compound	symmetry	method	remark	result
GeNb3O6	No. 148	ML-DFT-HSE06	-	formation energy -2.21 eV per atom
chalcopyrite-type ZnSnSb2	-	ML-DFT-r2SCAN	-	shear modulus 27.1 GPa
HfTi6Sn3O20	No. 6	ML-evGW0	-	predicted band gap 4.36 eV
CuGa(IrO4)2	No. 11	ML-DFT-HSE06	-	predicted band gap 0.17 eV
CaCr6Cu3Te12Ir3	R3m	ML-DFT-r2SCAN	-	predicted band gap 0.00 eV
SnGe2Si	No. 122	ML-DD-RSH-CAM with spin-orbit coupling	-	predicted band gap 0.78 eV
SrAgP(10-10) [P6_3/mmc]/RbHgF3(110) [Pm-3m] interface	-	ML-r²SCAN+rVV10	this method failed a lab check	work of separation 1.39 J/m²
amorphous Si57Al30Y13 oxynitride with 56% N	-	ML-r²SCAN with HSE06's shift	a learned potential made the glass; this method failed a lab check	predicted Tauc gap 4.66 eV